Task: estimate the ML-r²SCAN+rVV10 result for a neutral Fe vacancy in BeZn3FeAgTe6 (Imm2) (Fe-rich).
Answer: ΔEf 1.53 eV

Q: What does ML-r2SCAN give for the neutral titanium vacancy (V_Ti) in Sr2TiSiO6 (P2_12_12_1, #19) (Ti-rich)?
A: The ΔEf is 14.61 eV.

Q: What does ML-r²SCAN+rVV10 give for the neutral fluorine vacancy (V_F) in C12H22F3OP (Cc, #9) (F-rich)?
A: The ΔEf is 4.39 eV.

Task: estimate the ML-r2SCAN result for the neutral gallium vacancy (V_Ga) in NbPt6Ga (P4/mmm, #123) (Ga-rich).
Answer: ΔEf 1.66 eV

Task: estimate the ML-r2SCAN result for the neutral barium vacancy (V_Ba) in Ba2Hf7O16 (R-3, #148) (Ba-rich).
Answer: ΔEf 8.52 eV

Task: estimate the ML-PBEsol result for the neutral oxygen vacancy (V_O) in PSbO5 (Pnna, #52) (O-rich).
Answer: ΔEf 3.00 eV

Q: What does ML-r2SCAN give for a neutral La vacancy in SrCa2LaFe (P4/mmm) (La-rich)?
A: The ΔEf is 1.55 eV.

Q: What does ML-r2SCAN give for the neutral nitrogen vacancy (V_N) in Hf2Ti3Mg3N8 (Im-3m, #229) (N-rich)?
A: The ΔEf is 3.39 eV.

Q: What does ML-r2SCAN give for the neutral nitrogen vacancy (V_N) in Tc2IrN (P-6m2, #187) (N-rich)?
A: The ΔEf is 1.57 eV.

Task: estimate the ML-r2SCAN result for a neutral Ir vacancy in Ag2Ir (Cmcm) (Ir-rich).
Answer: ΔEf 1.05 eV

Q: What does ML-r²SCAN+rVV10 give for the neutral scandium vacancy (V_Sc) in MgRh2Sc (P4/mnc, #128) (Sc-rich)?
A: The ΔEf is 5.02 eV.

Q: What does ML-r2SCAN give for a neutral Mn vacancy in Mn3FePd4 (Cmmm) (Mn-rich)?
A: The ΔEf is 1.87 eV.

Q: What does ML-r2SCAN give for the neutral strontium vacancy (V_Sr) in Sr6Ga3Fe3Rh7 (P2/m, #10) (Sr-rich)?
A: The ΔEf is 2.19 eV.

Q: What does ML-r2SCAN give for the neutral manganese vacancy (V_Mn) in Mn4Si4PtRh3 (P-31m, #162) (Mn-rich)?
A: The ΔEf is 1.12 eV.

Task: estimate the ML-HSE06+D3 result for the neutral sulfur vacancy (V_S) in Ca3Ga2As2S2 (R-3m, #166) (S-rich).
Answer: ΔEf 5.38 eV

Task: estimate the ML-r²SCAN+U result for the neutral manganese vacancy (V_Mn) in Mn3O4 (Fd-3m, #227) (Mn-rich).
Answer: ΔEf 4.42 eV

Task: estimate the ML-r2SCAN result for a neutral Ti vacancy in Ti3Ge (P42/n) (Ti-rich).
Answer: ΔEf 2.48 eV

Q: What does ML-r2SCAN give for the neutral oxygen vacancy (V_O) in Ba2Sr2Fe4O11 (Cmmm, #65) (O-rich)?
A: The ΔEf is 1.04 eV.

Q: What does ML-r2SCAN give for the neutral calcium vacancy (V_Ca) in CaNiIn (P-62m, #189) (Ca-rich)?
A: The ΔEf is 2.36 eV.

Task: estimate the ML-r2SCAN result for a neutral Cd vacancy in CdBi2O (P2/m) (Cd-rich).
Answer: ΔEf 0.89 eV

Task: estimate the ML-r2SCAN result for the neutral oxygen vacancy (V_O) in CsPa3O8 (R-3m, #166) (O-rich).
Answer: ΔEf 5.57 eV

Task: estimate the ML-r²SCAN+rVV10 result for a neutral Zn vacancy in Zn2Te2MoO2 (P21) (Zn-rich).
Answer: ΔEf 1.54 eV

Task: estimate the ML-r²SCAN+D4 result for the neutral nitrogen vacancy (V_N) in Li2CaMgAl2N4 (Pc, #7) (N-rich).
Answer: ΔEf 5.22 eV